Estimated by a model fitted to DFT

formula & method & remark & W$_{sep}$ [J m⁻²] \\
\hline
Pt$_{2}$Si$_{3}$(0001) [P6$_{3}$/mmc]/Ba$_{3}$MgNb$_{2}$O$_{9}$(11$\bar{2}$0) [P$\bar{3}$m1] & ML-estimated r2SCAN+rVV10 & this method failed a lab check: work of separation & 1.3 \\
Cu$_{3}$Au(111)/WO$_{2}$(111) interface & ML-estimated r2SCAN+rVV10 & this method has passed no lab check, and failed one on pairs that react & 1.8 \\
PtSi(011) [Pnma]/AuSn$_{4}$(001) [Ccce] & ML-estimated r2SCAN+rVV10 & - & 1.8 \\
Co(111) [Fm$\bar{3}$m]/Co$_{2}$Al$_{9}$(101) [P2$_{1}$/c] & ML-estimated r2SCAN+rVV10 & - & 3.8 \\